Every entry in this file is a machine-learned estimate of what the listed functional would return, not a calculated or measured result. Some random noise has been added.

Checked the ML-r2SCAN best-site segregation energy (interface minus semiconductor interior) for the WC/Si(111) heterointerface hosting interstitial Sc (remark: an idealized interface) and got about -1.3 eV.
Within the ML-r2SCAN approximation, the segregation energy per dopant atom for the Te-on-Si substitution at the Ga₀.₉Al₀.₁O₁.₅/Si(100) interface (remark: an idealized interface; a learned potential made the glass) takes the value -1.0 eV.
Note that the ML-r2SCAN bulk-to-interface transfer energy (dopant energy at the best interface site minus that in the semiconductor) for an interface between Sc₂Pt and Si(110) containing a substitutional B atom (remark: an idealized interface) is -1.1 eV.
Within the ML-r2SCAN approximation, the dopant segregation energy (positive if the dopant prefers the semiconductor interior to every interface site) for an interstitial Zr atom placed at the Ti (hcp)-on-SiGe(100) interface (remark: an idealized interface) takes the value -3.2 eV.
In this work, the solute segregation energy (energy with the dopant at its preferred interface site less that with it in the semiconductor) for an interface between Y and Si(111) containing Ga occupying one Si site (remark: an idealized interface) at the ML-r2SCAN level is -1.33 eV.
The segregation energy (minimum dopant energy over interface sites minus its energy within the semiconductor) obtained with ML-r2SCAN for In on the Si sublattice at the junction of Cr₃Si and Si(100) (remark: an idealized interface) is about -1.4 eV.
The ML-r2SCAN functional places the interfacial dopant segregation energy for an interface between Ni₅Ga₃ and Si(111) containing Mo at an interstitial site (remark: an idealized interface) at -2.61 eV.
For the bulk-to-interface transfer energy (dopant energy at the best interface site minus that in the semiconductor) for substitutional C on the Si site at the interface that Si(111) forms with Pt (remark: an idealized interface), the ML-r2SCAN value is -0.27 eV.
